At the ML-r2SCAN level, Ca3ZnGa3Au2 (R-3m, No. 166) shows a bare plasma frequency ωpl of 4.41 eV.
According to ML-r2SCAN, Hf7Co7As4P2 (P-62m, No. 189) has a bare plasma frequency ωpl of 1.95 eV.
According to ML-r2SCAN, VCo2Zn (P4/mmm) has a bare plasma frequency ωpl of 3.34 eV.
At the ML-r2SCAN level, Zr3Rh4Al (I4/mmm, No. 139) shows a bare plasma frequency ωpl of 4.17 eV.
At the ML-r2SCAN level, CrRh5Zn4 (P4/mmm, No. 123) shows a bare plasma frequency ωpl of 4.27 eV.
According to ML-r2SCAN, NdNi2Au3 (P6/mmm, No. 191) has a bare plasma frequency ωpl of 3.84 eV.
According to ML-r2SCAN, PdGeOsO6 (P-31c, No. 163) has a bare plasma frequency ωpl of 1.25 eV.
According to ML-r2SCAN, Ti6MnGe (P-4m2, No. 115) has a bare plasma frequency ωpl of 2.15 eV.